amorphous Si22.8Al9.4Sr4O63.8; ML-DFT-r2SCAN (remark: a learned potential made the glass); static dielectric constant: 5.68
amorphous silver-tin-tellurium (82 at.% Ag, 10 at.% Sn and 8 at.% Te); ML-DFT-r2SCAN (remark: a learned potential made the glass); static dielectric constant: 19.9
amorphous germanium-arsenic-selenium (5 at.% Ge, 22 at.% As and 73 at.% Se); ML-DFT-r2SCAN (remark: a learned potential made the glass); static dielectric constant: 9.6
amorphous germanium-antimony-tellurium-selenium (29 at.% Ge, 22 at.% Sb, 19 at.% Te and 30 at.% Se); ML-DFT-r2SCAN (remark: a learned potential made the glass); static dielectric constant: 29.0
amorphous Ta13Ti12Bi7.5O67.6; ML-DFT-r2SCAN (remark: a learned potential made the glass); static dielectric constant: 25.7
amorphous indium-germanium-selenium (12 at.% In, 33 at.% Ge and 55 at.% Se); ML-DFT-r2SCAN (remark: a learned potential made the glass); static dielectric constant: 19.6
amorphous Nb34.1Zr2.2O12.1N51.6; ML-DFT-r2SCAN (remark: a learned potential made the glass); static dielectric constant: 32.3
amorphous Si28.4Mg14.6O28.5N28.5; ML-DFT-r2SCAN (remark: a learned potential made the glass); static dielectric constant: 8.5
amorphous germanium-silicon-sulfur (31 at.% Ge, 30 at.% Si and 39 at.% S); ML-DFT-r2SCAN (remark: a learned potential made the glass); static dielectric constant: 11.5
amorphous Hf16.2Al7.3Zr6.6Ge4.5O65.5; ML-DFT-r2SCAN (remark: a learned potential made the glass); static dielectric constant: 16.2
amorphous Te55Lu45 oxide; ML-DFT-r2SCAN (remark: a learned potential made the glass); static dielectric constant: 15.1
amorphous Te25.4Ta6.8O67.8; ML-DFT-r2SCAN (remark: a learned potential made the glass); static dielectric constant: 23.8
amorphous indium-germanium-selenium (21 at.% In, 45 at.% Ge and 34 at.% Se); ML-DFT-r2SCAN (remark: a learned potential made the glass); static dielectric constant: 26.2
amorphous Zr59Ti41 oxide; ML-DFT-r2SCAN (remark: a learned potential made the glass); static dielectric constant: 26.0
amorphous iron-nitrogen-hydrogen (31 at.% Fe, 30 at.% N and 39 at.% H, 2.895 g/cm3); ML-DFT-r2SCAN (remark: a learned potential made the glass); static dielectric constant: 12.3
amorphous Zr54Hf27Al12Ti7 oxide; ML-DFT-r2SCAN (remark: a learned potential made the glass); static dielectric constant: 20.9
amorphous Ba47Si38P15 oxide; ML-DFT-r2SCAN (remark: a learned potential made the glass); static dielectric constant: 9.9
amorphous germanium-arsenic-tellurium-sulfur (25 at.% Ge, 5 at.% As, 47 at.% Te and 23 at.% S); ML-DFT-r2SCAN (remark: a learned potential made the glass); static dielectric constant: 17.1
amorphous Ge46As17P9Bi28; ML-DFT-r2SCAN (remark: a learned potential made the glass); static dielectric constant: 29.4
amorphous In55Ge17Sn16Mg12 oxide; ML-DFT-r2SCAN (remark: a learned potential made the glass); static dielectric constant: 14.1
amorphous Si91Fe9 oxynitride with 39% N; ML-DFT-r2SCAN (remark: a learned potential made the glass); static dielectric constant: 6.13
amorphous Hf23.4Al6.2Si4.8O65.6; ML-DFT-r2SCAN (remark: a learned potential made the glass); static dielectric constant: 14.6
amorphous germanium-tellurium (59 at.% Ge and 41 at.% Te); ML-DFT-r2SCAN (remark: a learned potential made the glass); static dielectric constant: 29.0
amorphous Si25.4Nb4.5P2.3O67.8; ML-DFT-r2SCAN (remark: a learned potential made the glass); static dielectric constant: 4.80
amorphous Hf43Zr37Si20 oxide; ML-DFT-r2SCAN (remark: a learned potential made the glass); static dielectric constant: 16.7
amorphous Y20.3Si19.5O41.5N18.7; ML-DFT-r2SCAN (remark: a learned potential made the glass); static dielectric constant: 13.5
amorphous hafnium silicon yttrium boron oxide (Si/(Hf+Si+Y+B) = 0.21, Y/(Hf+Si+Y+B) = 0.16, B/(Hf+Si+Y+B) = 0.16); ML-DFT-r2SCAN (remark: a learned potential made the glass); static dielectric constant: 12.6
amorphous Zn28.2Al12.1Sn4.5O55.3; ML-DFT-r2SCAN (remark: a learned potential made the glass); static dielectric constant: 11.7
amorphous potassium-carbon-nitrogen-hydrogen (42 at.% K, 7 at.% C, 37 at.% N and 14 at.% H, 2.928 g/cm3); ML-DFT-r2SCAN (remark: a learned potential made the glass); static dielectric constant: 11.4
amorphous La17.2Si17.2Al2.2O63.4; ML-DFT-r2SCAN (remark: a learned potential made the glass); static dielectric constant: 13.7
amorphous Zn23.2In16.2Zr4.4O56.2; ML-DFT-r2SCAN (remark: a learned potential made the glass); static dielectric constant: 15.7
amorphous Si30.6Al8.4La1.2O28.1N31.7; ML-DFT-r2SCAN (remark: a learned potential made the glass); static dielectric constant: 8.0